| Crystal | Symmetry | Functional | Compression modulus [GPa] |
|---|---|---|---|
| Ta3InSi6N12 | P-62m | ML-r2SCAN | 103 |
| Ga2GeAsSe2S2 | F222 | ML-r2SCAN+D4 | 31.0 |
| InHg2CuTe4 | I-4 | ML-r2SCAN+rVV10 | 47.2 |
| ZrPd5Pt2 | Pbam | ML-r2SCAN | 199 |
| Cs28Ga7Sn14Hg7P2Ir | P-1 | ML-r2SCAN+rVV10 | 13.7 |
| Lu2BaTe4 | Pnma | ML-r2SCAN | 43.4 |
| Ho3H3Br4F2 | P63/mmc | ML-r2SCAN+rVV10 | 38.7 |
| PtSiP | Pbca | ML-r2SCAN | 174 |
| Dy3Ta3C2N4 | P-62m | ML-r2SCAN | 242 |
| RhW2Ti3 | P4/mmm | ML-r2SCAN | 203 |
| Zn3HgGe4B8As16 | C2/c | ML-r2SCAN | 92 |
| Ca6Sr3Si2Ge2Te7 | C2/m | ML-r2SCAN+rVV10 | 40.1 |
| Mo2CrSr2O8 | P-1 | ML-r2SCAN+U | 99 |
| CoLa3Sb2As2 | P3 | ML-r2SCAN | 64 |
| Nb2GaB3W | Immm | ML-r2SCAN | 261 |
| Zr7TiNb7FeTc8 | I4mm | ML-r2SCAN | 181 |
| Li2Fe2W3O12 | Pbcn | ML-r2SCAN+rVV10 | 63 |
| PtY4Se2S | P2/m | ML-r2SCAN | 79 |
| K2Ni2Si2O7 | P3 | ML-r2SCAN+U | 65 |
| Cr12Zn3O25 | P-42m | ML-r2SCAN+U | 187 |
| Mn35Zr3Ge21B11 | R-3m | ML-r2SCAN | 120 |
| Mg3Si2 | I-43d | ML-r2SCAN | 58 |
| RbLiTc2F11 | P-1 | ML-r2SCAN | 20.2 |
| Pd2BO6 | R-3m | ML-r2SCAN | 93 |